Estimated by a model fitted to DFT

Formula & Symmetry & Case & Theory & Result \\
\hline
4H-SiC & #186 & phosphorus–tellurium defect pair (P$_{\mathrm{C}}$–Te$_{\mathrm{Si}}$) & ML-estimated HSE & binding energy of the complex for neutral defects (positive if bound) 0.5 eV \\
α-Al2O3 & R-3c & La on Al's site next to Lu on Al's site & surrogate HSE & binding energy of the complex for neutral defects (positive if bound) 0.17 eV \\
hexagonal GaN & - & oxygen–rhenium defect pair (O$_{\mathrm{N}}$–Re$_{\mathrm{Ga}}$) & ML-HSE & binding energy of the complex for (O$_{\mathrm{N}}$-Re$_{\mathrm{Ga}}$)$^{2+}$ formed from O$_{\mathrm{N}}^{+}$ + Re$_{\mathrm{Ga}}^{+}$ (positive if bound) -0.53 eV \\
monoclinic HfO$_2$ & #14 & vacancy–nickel defect pair (Vac$_{\mathrm{O}}$–Ni$_{\mathrm{i}}$) & estimated HSE & binding energy of the complex for (Vac$_{\mathrm{O}}$-Ni$_{\mathrm{i}}$)$^{2+}$ formed from Vac$_{\mathrm{O}}^{2+}$ + Ni$_{\mathrm{i}}^{0}$ (positive if bound) 1.13 eV \\
ZB GaAs & - & arsenic–strontium defect pair (As$_{\mathrm{Ga}}$–Sr$_{\mathrm{Ga}}$) & ML-HSE & binding energy of the complex for E$_F$ at the VBM (positive if bound) 0.69 eV \\
Si-I & - & silver–gold defect pair (Ag$_{\mathrm{Si}}$–Au$_{\mathrm{Si}}$) & ML-HSE & binding energy of the complex for E$_F$ at the CBM (positive if bound) 1.43 eV \\
monoclinic ZrO$_2$ & #14 & lutetium–sodium defect pair (Lu$_{\mathrm{Zr}}$–Na$_{\mathrm{Zr}}$) & estimated HSE & binding energy of the complex for neutral defects (positive if bound) 1.4 eV \\